Machine-learning estimates (not calculations):

ZrAsO4F (C2/m)
functional: ML-r²SCAN + spin-orbit coupling
k-linear conduction-band spin-splitting coefficient: 0.0000 eV Å

Y3TmAlIn3S12 (P21)
functional: ML-r²SCAN + spin-orbit coupling
k-linear conduction-band spin-splitting coefficient: 0.0664 eV Å

BeIn₄As₄Se (R3m)
functional: ML-r²SCAN + spin-orbit coupling
k-linear conduction-band spin-splitting coefficient: 0.1744 eV Å

Rb₂AuClF₈ (Immm)
functional: ML-r²SCAN + spin-orbit coupling
k-linear conduction-band spin-splitting coefficient: 0.0000 eV Å

CsAl2AgS4 (P21)
functional: ML-r²SCAN + spin-orbit coupling
k-linear conduction-band spin-splitting coefficient: 0.0635 eV Å

CsF (Pm-3m)
functional: ML-r²SCAN + spin-orbit coupling
k-linear conduction-band spin-splitting coefficient: 0.0000 eV Å

Rb3Ca2CuSb2 (R-3m)
functional: ML-r²SCAN + spin-orbit coupling
k-linear conduction-band spin-splitting coefficient: 0.0000 eV Å

Cs₂AuBrF₈ (Immm)
functional: ML-r²SCAN + spin-orbit coupling
k-linear conduction-band spin-splitting coefficient: 0.0000 eV Å